Surrogate-model predictions

According to ML-hybrid DFT (HSE06), Fe on Y's site next to Ti on Y's site in cubic Y2O3 (Ia-3) has an E_b (> 0 is attractive) for neutral defects of 1.23 eV.
At the ML-predicted hybrid DFT (HSE06) level, a Co interstitial defect adjacent to a Na interstitial defect in zinc-blende InP (F-43m) shows an E_b (> 0 is attractive) for Fermi energy at mid-gap of -0.19 eV.
At the estimated hybrid DFT (HSE06) level, Mg on C's site next to interstitial Fe in C (Fd-3m) (remark: shallow levels aren't counted) shows a (−1/0) defect level above the top of the valence band of 3.44 eV.
According to ML-hybrid DFT (HSE06), Ga on Hf's site next to interstitial Fe in HfSiO4 (I41/amd) (remark: shallow levels aren't counted) has a (+2/+3) defect level above the top of the valence band of 0.52 eV.
According to ML-hybrid DFT (HSE06), Ga on Zn's site next to interstitial N in wurtzite ZnO (P63mc) has an E_b (> 0 is attractive) for Ga_Zn^{+1} + N_i^{-1} -> (Ga_Zn–N_i)^{0} of 0.88 eV.
According to surrogate hybrid DFT (HSE06), Ga on Si's site next to interstitial vanadium (V, which isn't a vacancy) in alpha-quartz SiO2 (P3221) (remark: shallow levels aren't counted) has a (−2/−1) defect level above the top of the valence band of 7.56 eV.
At the surrogate hybrid DFT (HSE06) level, a vacancy of B next to interstitial Na in h-BN (P63/mmc) (remark: shallow levels aren't counted) shows a (−1/0) defect level above the top of the valence band of 1.59 eV.
At the surrogate DFT (r2SCAN) level, diffusion of Si-site W via Si vacancies in fluorite-type NiSi2 shows a migration barrier of 1.97 eV.